# Approximate values from a learned model for materials that may not exist (not first-principles results)

crystal & space group & case & method & remark & transition level above valence band (0/-1) [eV] \\
\hline
Cd₃PI₂Br & Pm, #6 & lithium incorporated on the cadmium sublattice (Li_{Cd}) & ML-r2SCAN+rVV10 with HSE06 band edges & further charges may be stable & 0.6 \\